These calculated values have been blurred a little, so none is exact.

The approximate r²SCAN+rVV10 with HSE06 band edges functional places the Ec(film) - Ec(substrate) for a ScNbO4(110)/Ca2Ta2O7(110) stack at about 0.16 eV.
Evaluating the solute segregation energy ΔE_seg referenced to a bulk-like site in Ge for Cl as an interstitial at the interface of GaAs on Ge(110) (1.46×10¹⁴ per cm²) with approximate DFT-r2SCAN gives about -0.4 eV.
For C on Si's site next to C on Si's site in beta-Si3N4 (P63/m), the metastable Ec − ε(-1/0) expected from approximate DFT-HSE06 is 2.4 eV.
For the metastable Ec − ε(+4/+5) for the carbon–tungsten complex (C_O–W_Hf) in ordered Hf0.5Zr0.5O2 (Pc, No. 7, ordered alloy), the approximate DFT-HSE06 value is 3.3 eV.
Approximate DFT-HSE06 binding energy of the complex for neutral pair from neutral constituents (isolated defects minus complex) for the germanium–fluorine complex (Ge_Si–F_i) in quartz (silica) (P3_221, No. 154) (remark: Ge_Si–F_i can rearrange into a lower defect; F_i can rearrange into a lower defect): about -0.1 eV.
The solute-vacancy binding energy (positive = attractive) obtained with approximate DFT-r2SCAN for gold-vacancy-assisted migration of gold-site aluminum in gold is about 0.09 eV.
Modelling beryllium-vacancy-assisted migration of beryllium-site cadmium in wurtzite beryllium oxide (q = -2) with approximate DFT-r2SCAN, one finds that the highest transition-state energy among solute hops is about 0.81 eV.
Here the metastable ε(0/+1) − Ev for Si on La's site in hexagonal La2O3 (P-3m1) is given by approximate DFT-r2SCAN as 3.53 eV.
